These calculated values have been blurred a little, so none is exact

formula & symmetry & case & method & trap level E_t − E_v (0/+) [eV] \\
\hline
polar orthorhombic hafnium(IV) oxide & Pca2₁ & substitutional Ta impurity at the Hf site complexed with a substitutional N impurity at the O site & approximate HSE06 & 1.62 \\